cubic BiTb [Fm-3m, no. 225]
functional: ML-r2SCAN
phonon-limited resistivity at 300 K: 23.9 μΩ cm

Sc4CsN5 [I4/m]
functional: ML-PBEsol
phonon-limited resistivity at 300 K: 45.8 μΩ cm

CoNi4Ir2 [C2/m]
functional: ML-r2SCAN
phonon-limited resistivity at 300 K: 17.6 μΩ cm

orthorhombic CaMg6Y [Amm2, no. 38]
functional: ML-r2SCAN
phonon-limited resistivity at 300 K: 23.1 μΩ cm

LaCoHf2N4 [C2/m]
functional: ML-r2SCAN
phonon-limited resistivity at 300 K: 74 μΩ cm

Ti5VMo2N8 [R-3m]
functional: ML-r2SCAN
phonon-limited resistivity at 300 K: 54 μΩ cm

trigonal LaMgScSm [P321, no. 150]
functional: ML-r2SCAN
phonon-limited resistivity at 300 K: 129 μΩ cm

TmTaB4 [P6/mmm]
functional: ML-r2SCAN
phonon-limited resistivity at 300 K: 7.5 μΩ cm

cubic Be13Sr [Fm-3c, no. 226]
functional: ML-PBEsol
phonon-limited resistivity at 300 K: 16.5 μΩ cm

tetragonal Cd12H40Li18Pd5 [P4/mmm, no. 123]
functional: ML-r2SCAN
phonon-limited resistivity at 300 K: 18.3 μΩ cm

tetragonal Nb5PtSn2 [P-4m2, no. 115]
functional: ML-r2SCAN
phonon-limited resistivity at 300 K: 148 μΩ cm

rhombohedral N4Nb2Ni [R-3c, no. 167]
functional: ML-r2SCAN
phonon-limited resistivity at 300 K: 76 μΩ cm

hexagonal BSn3Ta5 [P63/mcm, no. 193]
functional: ML-PBEsol + SOC
phonon-limited resistivity at 300 K: 61 μΩ cm

tetragonal MoSb3Zr2 [P-4m2, no. 115]
functional: ML-r2SCAN
phonon-limited resistivity at 300 K: 52 μΩ cm

tetragonal In5Mg4Mn15SmTm3 [I-42m, no. 121]
functional: ML-r2SCAN
phonon-limited resistivity at 300 K: 137 μΩ cm

orthorhombic C2GaMn4 [Cmcm, no. 63]
functional: ML-PBEsol
phonon-limited resistivity at 300 K: 69 μΩ cm

tetragonal CeMg3Rh24ScTi3 [P4/mmm, no. 123]
functional: ML-r2SCAN
phonon-limited resistivity at 300 K: 24.3 μΩ cm

tetragonal Cr4O5Zr [I4/m, no. 87]
functional: ML-r2SCAN
phonon-limited resistivity at 300 K: 55 μΩ cm

tetragonal BC3Os2TaW3 [P4mm, no. 99]
functional: ML-PBEsol
phonon-limited resistivity at 300 K: 18.7 μΩ cm

hexagonal AlPtTi [P-62m, no. 189]
functional: ML-PBEsol + SOC
phonon-limited resistivity at 300 K: 110 μΩ cm

Al18Cu2Pd3Rh7 [P4/mmm]
functional: ML-r2SCAN
phonon-limited resistivity at 300 K: 11.7 μΩ cm

rhombohedral Al9Ca2Y [R-3m, no. 166]
functional: ML-r2SCAN
phonon-limited resistivity at 300 K: 24.1 μΩ cm

cubic BRh3U [Pm-3m, no. 221]
functional: ML-PBEsol
phonon-limited resistivity at 300 K: 37.9 μΩ cm

tetragonal Ag4Al3CaGa14Sn [I4/mmm, no. 139]
functional: ML-r2SCAN
phonon-limited resistivity at 300 K: 26.6 μΩ cm